Estimated by a model fitted to DFT

| crystal | symmetry | case | functional | remark | result |
|---|---|---|---|---|---|
| α-quartz SiO2 | P3221 | interstitial H next to interstitial vanadium (V, which isn't a vacancy) | ML-estimated HSE06 hybrid DFT | shallow levels aren't counted | (+/0) level's depth below the conduction band minimum 2.91 eV |
| wurtzite GaN | - | N_Ga-N_i complex | ML-HSE06 | shallow levels aren't counted | CBM-referenced depth of ε(+1/0) 1.2 eV |
| cubic BN | - | Mo occupying one B site immediately neighbouring substitutional P on the N site | ML-estimated HSE06 | shallow levels aren't counted | energy of the +3/+2 transition below the conduction band bottom 4.69 eV |
| InGaZnO4 | P2/m | Al_Ga-K_Ga pair, an ordered alloy | surrogate HSE06 | shallow levels aren't counted | ε(+2/+1) measured down from the conduction band edge 2.81 eV |
| zircon, ZrSiO4 | - | complex of Ga substituting for Si and a La_Zr substitution | ML-predicted HSE06 | shallow levels aren't counted | energy of the -1/-2 transition below the conduction band bottom 5.27 eV |
| cubic Y2O3 | Ia-3 | Sn occupying one Y site paired with the C-on-Y substitution at nearest-neighbour distance | estimated HSE06 | shallow levels aren't counted | distance of the +4/+3 level below the conduction band 5.57 eV |
| fluorite CaF2 | - | Br on F's site next to W on Ca's site | surrogate HSE06 | shallow levels aren't counted | charge transition level (-2/-3) below the conduction band minimum 0.3 eV |
| θ-Al2O3 | C2/m | In on the Al sublattice with a single Cd atom replacing Al as its nearest neighbour | surrogate HSE06 | shallow levels aren't counted | ε(0/-1) measured down from the conduction band edge 5.54 eV |
| 4H-SiC | P63mc | titanium in place of one silicon atom paired with a Cu_i interstitial | estimated HSE06 | shallow levels aren't counted | 0/-1 level below the conduction band minimum 0.47 eV |
| hexagonal La2O3 | - | P_La-C_i complex | ML-HSE06 | shallow levels aren't counted | charge transition level (-2/-4) below the conduction band minimum 0.61 eV |
| β-Ga2O3 | - | C on O's site next to interstitial Cl | estimated HSE06 | shallow levels aren't counted | distance of the +5/+3 level below the conduction band 2.78 eV |
| HfZrO4 | Pc | Si_Zr substitutional defect and the S_O substitutional defect side by side, an ordered alloy | ML-estimated HSE06 | shallow levels aren't counted | CBM-referenced depth of ε(+8/+6) 4.94 eV |
| anatase TiO2 | - | Ca on Ti's site next to W on Ti's site | ML-predicted HSE06 | shallow levels aren't counted | distance of the +3/+2 level below the conduction band 3.1 eV |
| zircon-type HfSiO4 | - | Nb_Hf-W_Hf complex | surrogate HSE06 | shallow levels aren't counted | ε(-4/-5) measured down from the conduction band edge 0.03 eV |
| m-ZrO2 | - | Hf on Zr's site next to In on Zr's site | ML-estimated HSE06 | shallow levels aren't counted | +1/0 transition level relative to the CBM (downward) 4.8 eV |
| m-HfO2 | - | nearest-neighbor pair of Na at a Hf site and C on the Hf site | surrogate HSE06 | shallow levels aren't counted | +2/+1 level below the conduction band minimum 5.22 eV |